Machine-learning estimates, not calculations

ML-predicted HSE06 run on rhombohedral LaAlO3 [R-3c], Ge on La's site next to Sn on La's site finished: Fermi-level-dependent binding energy at mid-gap = 0.3 eV
ML-HSE06 run on diamond cubic Si, Se at a site normally held by Si immediately neighbouring an interstitial H atom finished: binding energy with pair and constituents neutral = 1.68 eV
ML-r2SCAN run on ZnS [F-43m], Al migration by the interstitial mechanism, zinc-blende, charge +1 finished: diffusion barrier = 1.05 eV
ML-HSE06 run on monoclinic HfO2, substitutional Na on the Hf sublattice next to interstitial Fe finished: pair binding energy for a Fermi level at the conduction band's bottom = 0.17 eV
ML-predicted HSE06 run on theta-Al2O3 [C2/m], Cu_Al-V_O pair (remark: shallow levels aren't counted) finished: ε(+2/+1) above the valence band maximum = 0.38 eV
ML-estimated HSE06 run on hexagonal GeO2, nearest-neighbor pair of a missing Ge atom and Sr on the Ge site (remark: shallow levels aren't counted) finished: transition level below conduction band (-1/-2) = 2.34 eV
estimated HSE06 run on 3C-SiC, B_Si-Ni_i pair (remark: shallow levels aren't counted) finished: transition level above valence band (0/-1) = 1.79 eV
ML-r2SCAN run on BeO, P_O bound to a nearest-neighbour O vacancy carrying total charge +1, wurtzite finished: migration barrier = 2.83 eV